# Properties predicted by machine learning for materials that may not exist

With ML-DFT (r2SCAN), we obtain for monoclinic BaTb3Ni4 (P21/m) a Young's modulus of 49.5 GPa.
Calculations on tetragonal Y2Cu2AgB6Pd2 (I4mm) with ML-DFT (r2SCAN) yield a Young's modulus of 205 GPa.